Machine-learning estimates, not calculations

ML-predicted HSE06 gives Hf on Ge's site next to La on Ge's site in quartz-type GeO2 a binding energy of the pair in charge state +1 of 0.75 eV.
ML-estimated HSE06 predicts that the nearest-neighbour configuration of a single K interstitial and the Sn-on-C substitution in 4H-SiC has a binding energy when E_F lies at mid-gap of 0.3 eV.
ML-predicted HSE06 predicts that a P atom occupying a Hf site beside B replacing a Hf atom in monoclinic HfO2 (space group P21/c) has a binding energy (positive if they attract) (B_Hf(-1) + P_Hf(-1) → B_Hf–P_Hf(-2)) of 0.72 eV.
ML-predicted HSE06 gives the Be_Si-P_Ge complex in zinc-blende SiGe (space group F-43m) (an ordered alloy) a binding energy of the pair in charge state -1 of 1 eV.
ML-predicted HSE06 predicts that F replacing an O atom paired with Se substituting for O in wurtzite ZnO has a charge-neutral pair binding energy of 0.08 eV.
ML-HSE06 predicts that silver replacing a silicon atom next to a N_i interstitial in α-quartz SiO2 has a binding energy of the complex formed via Ag_Si(0) + N_i(+1) → Ag_Si–N_i(+1) of 3.21 eV.
ML-estimated HSE06 gives substitutional Be on the Zr site next to interstitial N in monoclinic ZrO2 a binding energy of the pair in charge state +3 of 3.16 eV.
ML-predicted HSE06 gives a nearest-neighbor pair of Y replacing a Ti atom and W in place of one Sr atom in tetragonal SrTiO3 a pair binding energy at total charge +1 of 0.22 eV.
surrogate HSE06 predicts that a nearest-neighbor pair of P in place of one N atom and O on the N site in wurtzite AlN (space group P63mc) has a complex binding energy for total charge +2 of -0.37 eV.
ML-HSE06 predicts that the B_N-Li_B pair in bulk hexagonal BN has a binding energy of the complex formed via B_N(0) + Li_B(0) → B_N–Li_B(0) of 3.84 eV.
ML-predicted HSE06 predicts that a nearest-neighbor pair of a H atom at an interstitial site and In on the Si site in β-Si3N4 (space group P63/m) has a binding energy (positive if they attract) (between neutral defects) of 4.52 eV.
surrogate HSE06 predicts that a single Ta atom replacing Zn next to Al at a site normally held by Zn in InGaZnO4 (space group P2/m) (an ordered alloy) has an association energy for Al_Zn(+1) + Ta_Zn(+2) → Al_Zn–Ta_Zn(+3) of -0.56 eV.
ML-estimated HSE06 gives N on As's site next to interstitial Fe in cubic AlAs a binding energy (positive if they attract) (between neutral defects) of 0.23 eV.
ML-HSE06 predicts that the Cu_Al-H_i complex in theta-Al2O3 (space group C2/m) has a charge-neutral pair binding energy of 5.07 eV.
ML-estimated HSE06 gives Be on In's site next to N on O's site in bixbyite In2O3 a binding energy (Fermi level at the host's own trapped hole's level) of 2.14 eV.
ML-estimated HSE06 predicts that the nearest-neighbour configuration of interstitial H and Mg occupying one Ga site in CuAu-I ordered InGaAs2 (space group P-4m2) (an ordered alloy) has a binding energy evaluated at mid-gap of 0.56 eV.
ML-predicted HSE06 predicts that a Ga atom occupying a Hf site next to Sc substituting for Hf in HfZrO4 (space group Pc) (an ordered alloy) has a binding energy (positive if they attract) (between neutral defects) of 0.82 eV.
ML-estimated HSE06 predicts that a complex of La substituting for Ga and a N_i interstitial in β-Ga2O3 (space group C2/m) has a binding energy (positive if they attract) (La_Ga(0) + N_i(0) → La_Ga–N_i(0)) of 0.14 eV.
estimated HSE06 predicts that a nearest-neighbor pair of a Hf atom occupying a W site and C on the W site in 2H-WSe2 has a binding energy with the Fermi level at the valence band's top of 0.71 eV.
surrogate HSE06 predicts that a complex of a missing P atom and a F_i interstitial in zinc-blende InP (space group F-43m) has an energy lowering upon pairing, v_P(+1) + F_i(-1) → v_P–F_i(0) of 1.36 eV.
surrogate HSE06 gives the nearest-neighbour configuration of the O-on-S substitution and an interstitial Mn atom in bulk 2H-WS2 a binding energy of the +2 complex of 0.03 eV.
ML-predicted HSE06 gives Lu on Si's site next to W on Si's site in hafnon, HfSiO4 a binding energy for Lu_Si(-1) + W_Si(-2) → Lu_Si–W_Si(-3) of -0.33 eV.
surrogate HSE06 predicts that a C_i interstitial beside Pd at a Si site in silicon has a neutral binding energy of 1.6 eV.
ML-HSE06 gives a complex of S replacing an O atom and a C interstitial in wurtzite BeO a binding energy (positive if they attract) (S_O(0) + C_i(0) → S_O–C_i(0)) of 0.93 eV.
ML-estimated HSE06 gives interstitial Cu next to interstitial H in wurtzite GaN (space group P63mc) a binding energy with pair and constituents neutral of 2.01 eV.
ML-HSE06 gives a complex of a Fe_Ga substitution and a Li_Ga substitution in zinc-blende GaAs a stabilization energy of the pair in Fe_Ga(-1) + Li_Ga(-2) → Fe_Ga–Li_Ga(-3) of -0.61 eV.
surrogate HSE06 gives the Cl_O-Mn_Sn pair in rutile SnO2 (space group P42/mnm) an equilibrium binding energy at the valence band's top of -0.7 eV.
ML-predicted HSE06 predicts that a nearest-neighbor pair of a tungsten atom occupying a gallium site and barium substituting for gallium in zinc-blende GaP has a binding energy (positive if they attract) (Ba_Ga(-1) + W_Ga(-1) → Ba_Ga–W_Ga(-2)) of -0.07 eV.